ML estimates for materials that may not exist (not calculations)

Calculations on Cr2In9Pd5Au3 (Immm, #71) with ML-r2SCAN yield a plasma frequency of 4.37 eV. With ML-r2SCAN, we obtain for NiCu5 (P4/mmm, #123) a plasma frequency of 6.86 eV. With ML-r2SCAN, we obtain for BaAg6P2 (P4/mmm) a plasma frequency of 4.34 eV. With ML-r2SCAN, we obtain for LaAgGaSi2 (Imm2, #44) a plasma frequency of 4.29 eV. With ML-r²SCAN+rVV10, we obtain for Sc2Au3P4 (C2/m, #12) a plasma frequency of 3.33 eV. With ML-r2SCAN, we obtain for Mg4Cr2Ru5Rh4 (R-3m, #166) a plasma frequency of 3.28 eV. With ML-r²SCAN+rVV10, we obtain for Ba2Pd4AgBi3 (P-4m2, #115) a plasma frequency of 3.71 eV. With ML-r²SCAN+rVV10, we obtain for Ca2Au2Si (R-3m) a plasma frequency of 4.05 eV. With ML-r²SCAN, from the Fermi surface, we obtain for Y7BiN7 (P4/mmm, #123) a directionally averaged Drude plasma energy of 2.97 eV. Calculations on Nb2Pt9In (P4/mmm, #123) with ML-r2SCAN yield a plasma frequency of 2.43 eV. Calculations on Sc2In2SiSn3 (C2/c, #15) with ML-r2SCAN yield a plasma frequency of 4.74 eV. Calculations on CaTiOIr2 (I-4m2, #119) with ML-r2SCAN yield a plasma frequency of 3.58 eV. Calculations on Ag8SnB32Mo4Pt30 (P1, #1) with ML-r2SCAN yield a plasma frequency of 2.13 eV. With ML-r2SCAN, we obtain for Ba2AgZn3Sn4 (P-4m2, #115) a plasma frequency of 4.20 eV. Calculations on Ni5Cu2Sn (I4/mmm) with ML-r2SCAN yield a plasma frequency of 3.93 eV. Calculations on Fe3Ni4Ge4 (Immm, #71) with ML-r2SCAN yield a plasma frequency of 3.26 eV.